Predictions of a model fitted to DFT for real and hypothetical materials:

We ran ML-DFT (r2SCAN) on ZnO (0001) with a HfRu overlayer and found that its interface energy per unit area is -1.4 J m-2.
We ran ML-DFT (r2SCAN) on Sc3RuC4 on AlGaN2(000-1) and found that its interface energy per unit area is 0.1 J m-2.